Crystal	Symmetry	Functional	ε″ (interband, 0.75 eV)
YGa12B6	R-3m	ML-r2SCAN	64
Zn5SiMn6	C2/m	ML-r2SCAN	42
Mn2Co4CuNi	I4/mmm	ML-r2SCAN	41
Fe3Si2Ni12GeS6	I4/mmm	ML-r2SCAN	32
Ca2Pt6GaB	R-3m	ML-r2SCAN	23
Zr6Si2AsS3	C2/m	ML-r2SCAN	26
Fe8Co4Sn3Ge3	Pmc2_1	ML-r2SCAN	40
CaY3Zn4	P4/mmm	ML-r2SCAN	21
Co3Sb2	P-4m2	ML-r2SCAN	38
SrRu3	R-3m	ML-r2SCAN	55
Ba8IrNi3	R-3m	ML-r2SCAN+rVV10	21
Y2Pt3GaSi4	P-4m2	ML-r2SCAN	30
Mg3Cu2Ga3	Cmcm	ML-r2SCAN	69
Cu7SbAs2	Pbcn	ML-r2SCAN+rVV10	43
Mg2Rh5PdSi2	P4/mbm	ML-r2SCAN	46
La4Te3SeS4	Amm2	ML-r2SCAN	2.1
BaLa5Mg6	Imm2	ML-r2SCAN	46
LiCeSn2P2	P-3m1	ML-r2SCAN	18
ZrCa4Mo	C2/m	ML-r2SCAN	42
GdZn12	I4/mmm	ML-r2SCAN	48
Bi6AuGe2	P-62m	ML-r2SCAN	90
MgCoAs8Pd6Rh3	P-3m1	ML-r2SCAN	40
Ba6Sr2Ca9Co2Au9	P1	ML-r2SCAN	43
Sr2Mg12Ge7	P-3	ML-r2SCAN	2.0
Se2Cu3Pd4	P-3m1	ML-r2SCAN	40
LiAl2Te4	I-4	ML-r2SCAN+rVV10	7
Ti4VCN4	R3m	ML-r2SCAN	49
Sr3Cu2Zr4	C2/m	ML-r2SCAN	40
CsPt6Te2	P4/mmm	ML-r2SCAN	28
Sc6GeO5	C2/m	ML-r2SCAN	28
ZnPdPt2Au2	P-1	ML-r2SCAN	46
V6WMo	P4/mmm	ML-r2SCAN	34